# A fitted model's guesses

[ML-r²SCAN] Tm3Au3Sb4 (space group I-43d), (110) surface, from the bulk band edges (remark: 4f levels left out): ionization potential = 5.04 eV
[ML-r2SCAN+rVV10] YCaSbSe4 (space group P2/m, #10), (1 1 3)-oriented surface, from the bulk band edges: ionization potential = 4.74 eV
[ML-HSE06] Na2Se (space group Cmcm, #63), (1 0 2)-oriented surface, from the bulk band edges: ionization potential = 4.56 eV
[ML-r2SCAN+rVV10] BiTlSe2 (space group R-3m, #166), (11-20)-oriented surface, from the bulk band edges: ionization potential = 4.64 eV
[ML-r²SCAN] BiSmSrO4 (space group Cmcm, #63), (0 1 0)-oriented surface, from the bulk band edges (remark: 4f levels left out): ionization potential = 4.34 eV
[ML-r²SCAN] CrLiS2 (space group R-3m, #166), (01-15)-oriented surface, from the bulk band edges: ionization potential = 5.42 eV
[ML-r²SCAN] X1-Lu2SiO5, (1 0 -1)-oriented surface, from the bulk band edges: ionization potential = 7.06 eV
[ML-r²SCAN] MoScBiO6 (space group P-31c, #163), (11-24)-oriented surface, from the bulk band edges: ionization potential = 6.08 eV